Surrogate-model predictions

hexagonal Pt2Ge(10-10) grown on hexagonal NiAs(10-10) / ML-predicted r2SCAN+rVV10 / work of separation W_sep 2.1 J m⁻²
Cu(001) on Ti-ended CaTiO3(010) (orthorhombic perovskite structure) / ML-predicted r2SCAN+rVV10 (remark: this method failed a lab check: a work of adhesion's change between two substrates) / work of separation W_sep 1.2 J m⁻²
I41md NbP(103) on P4/mmm PdHg(101) / ML-predicted r2SCAN+rVV10 / work of separation W_sep 1.9 J m⁻²
Pm-3m LuPd(110) on Pm-3m TlBr(100) / ML-predicted r2SCAN+rVV10 (remark: this method failed a lab check: work of separation) / work of separation W_sep 0.9 J m⁻²
hexagonal Tm(10-10) grown on cubic LaNi2(111) / ML-predicted r2SCAN+rVV10 / work of separation W_sep 2.5 J m⁻²
tetragonal BaNb7O9(001) grown on tetragonal CsN3(100) / ML-predicted r2SCAN+rVV10 (remark: this method failed a lab check: work of separation) / work of separation W_sep 0.9 J m⁻²
TiSi2(111) (Fddd) grown on delafossite PtCoO2(0001) / ML-predicted r2SCAN+rVV10 / work of separation W_sep 5.6 J m⁻²
Pnma Ni2Si(100) on R-3m Tl2O(0001) / ML-predicted r2SCAN+rVV10 (remark: this method failed a lab check: work of separation) / work of separation W_sep 1.3 J m⁻²
hexagonal LiPd(10-10) grown on cubic ScPt3(100) / ML-predicted r2SCAN+rVV10 / work of separation W_sep 3.4 J m⁻²
cubic Cs2PbCl6(110) grown on tetragonal KAlF4(001) / ML-predicted r2SCAN+rVV10 / work of separation W_sep 0.1 J m⁻²
Fm-3m ZrB12(110) on Pnma TiSi(110) / ML-predicted r2SCAN+rVV10 / work of separation W_sep 3.6 J m⁻²
orthorhombic YGe3(001) grown on rock-salt MgO(100) / ML-predicted r2SCAN+rVV10 (remark: this method failed a lab check: work of separation) / work of separation W_sep 0.7 J m⁻²
Im-3m Ta(110) on P-62m CaAgAs(10-10) / ML-predicted r2SCAN+rVV10 (remark: this method failed a lab check: work of separation) / work of separation W_sep 3 J m⁻²
marcasite-type CuSe2(101) grown on orthorhombic CuSbS2(001) / ML-predicted r2SCAN+rVV10 (remark: this method failed a lab check: work of separation) / work of separation W_sep 0.5 J m⁻²
I-42d AgAlSe2(101) on F-43m CuI(100) / ML-predicted r2SCAN+rVV10 / work of separation W_sep 0.4 J m⁻²
α-Pt2Si(112) grown on orthorhombic Ca2SiO4(100) / ML-predicted r2SCAN+rVV10 (remark: this method failed a lab check: work of separation) / work of separation W_sep 0.9 J m⁻²
cubic HfN(100) grown on chalcopyrite MgGeAs2(100) / ML-predicted r2SCAN+rVV10 (remark: this method failed a lab check: work of separation) / work of separation W_sep 1.9 J m⁻²
wurtz-stannite Cu2MgSiS4(010) grown on orthorhombic CuSbS2(001) / ML-predicted r2SCAN+rVV10 / work of separation W_sep 0.8 J m⁻²
I4/mmm NbPd3(001) on P4/mmm CoPt(101) / ML-predicted r2SCAN+rVV10 / work of separation W_sep 4.7 J m⁻²
Fd-3m SrPd2(110) on Pnma LaRhO3(001) / ML-predicted r2SCAN+rVV10 (remark: this method failed a lab check: work of separation) / work of separation W_sep 2.2 J m⁻²
tetragonal TeO2(100) grown on orthorhombic Si2N2O(110) / ML-predicted r2SCAN+rVV10 / work of separation W_sep 1.3 J m⁻²
fcc Ac(111) grown on orthorhombic CrB(111) / ML-predicted r2SCAN+rVV10 / work of separation W_sep 3 J m⁻²
L10 NbIr(101) grown on tetragonal MgF2(101) / ML-predicted r2SCAN+rVV10 (remark: this method failed a lab check: work of separation) / work of separation W_sep 1.7 J m⁻²
I-4 Ti3Ge(101) on P4/nmm InBi(102) / ML-predicted r2SCAN+rVV10 / work of separation W_sep 1.9 J m⁻²
tetragonal Sn(100) grown on NaTl-type LiGa(110) / ML-predicted r2SCAN+rVV10 / work of separation W_sep 1.1 J m⁻²
Ni(111)–C49-type TiSi2(001) interface / ML-predicted r2SCAN+rVV10 (remark: this method has passed no lab check, and failed one on pairs that react) / work of separation W_sep 4.3 J m⁻²
CsCl-type YbPd(110) grown on trigonal SiTe2(0001) / ML-predicted r2SCAN+rVV10 / work of separation W_sep 1.8 J m⁻²
orthorhombic Cr3C2(100) grown on cubic GaP(110) / ML-predicted r2SCAN+rVV10 (remark: this method failed a lab check: work of separation) / work of separation W_sep 2.8 J m⁻²
cubic Fe3O4(111) grown on hexagonal MgB2(0001) / ML-predicted r2SCAN+rVV10 / work of separation W_sep 3.6 J m⁻²
hexagonal Zr5Al3C(10-10) grown on cubic CaSe(100) / ML-predicted r2SCAN+rVV10 (remark: this method failed a lab check: work of separation) / work of separation W_sep 0.9 J m⁻²
trigonal Te(10-10) grown on monoclinic Zn2V2O7(110) / ML-predicted r2SCAN+rVV10 / work of separation W_sep 0.3 J m⁻²
La(111)–corundum-type Al2O3(11−20) interface / ML-predicted r2SCAN+rVV10 (remark: this method failed a lab check: a work of adhesion's change between two substrates) / work of separation W_sep 1.6 J m⁻²